crystal & theory & remark & result \\
\hline
amorphous Ti-doped SiO$_{2}$ (4 cation % Ti) & ML-HSE06 & a learned potential made the glass & predicted band gap (tail states included) 5.76 eV \\
a-S-Ge-As (37 at.% Ge and 7 at.% As, balance S) & ML-r²SCAN+D3 & a learned potential made the glass & predicted band gap excluding tail states 1.96 eV \\
amorphous aluminum titanium oxide (Al$_{0.92}$Ti$_{0.08}$O$_{1.54}$) & ML-HSE06 & a learned potential made the glass & predicted band gap (tail states included) 4.52 eV \\
a-Te-Se-Ge-Si (28 at.% Se, 25 at.% Ge and 7 at.% Si, balance Te) & ML-HSE06 & a learned potential made the glass & predicted band gap excluding tail states 1.58 eV \\
a-Te-As (37 at.% As, balance Te) & ML-r²SCAN+D3 & a learned potential made the glass & predicted band gap excluding tail states 0.96 eV \\
a-Se-Ge-Ga-Si (14 at.% Ge, 14 at.% Ga and 7 at.% Si, balance Se) & ML-HSE06 & a learned potential made the glass & predicted band gap excluding tail states 2.29 eV \\
amorphous Al65Sr27Si8 oxide & ML-HSE06 & a learned potential made the glass & predicted band gap (tail states included) 5.05 eV \\
amorphous Ga29Se47Te24 & ML-r²SCAN+D3 & a learned potential made the glass & predicted band gap excluding tail states 1.31 eV \\
amorphous La54Si40Ta6 oxide & ML-HSE06 & a learned potential made the glass & predicted band gap (tail states included) 5.54 eV \\
a-MgSiON (29.6 at.% Mg, 14.6 at.% Si, 50.3 at.% O and 5.6 at.% N) & ML-HSE06 & a learned potential made the glass & predicted band gap (tail states included) 4.31 eV \\
a-Se-Ga-Sb-Te-Ge (24 at.% Ga, 12 at.% Sb, 12 at.% Te and 9 at.% Ge, balance Se) & ML-HSE06 & a learned potential made the glass & predicted band gap excluding tail states 2.00 eV \\
a-SiSrON (21.9 at.% Si, 20.2 at.% Sr, 45.7 at.% O and 12.2 at.% N) & ML-r²SCAN & a learned potential made the glass & predicted band gap (tail states included) 3.19 eV \\
a-N-Se-Sb-Si (27 at.% Se, 21 at.% Sb and 10 at.% Si, balance N) & ML-r²SCAN+D3 & a learned potential made the glass & predicted band gap excluding tail states 1.73 eV \\
a-Se-As-Sb (40 at.% As and 17 at.% Sb, balance Se) & ML-HSE06 & a learned potential made the glass & predicted band gap excluding tail states 1.85 eV \\
a-SiScSrON (20.6 at.% Si, 10.1 at.% Sc, 9.7 at.% Sr, 46.5 at.% O and 13.1 at.% N) & ML-r²SCAN & a learned potential made the glass & predicted band gap (tail states included) 3.39 eV \\
amorphous Si51Ge12Se37 & ML-HSE06 & a learned potential made the glass & predicted band gap excluding tail states 2.05 eV \\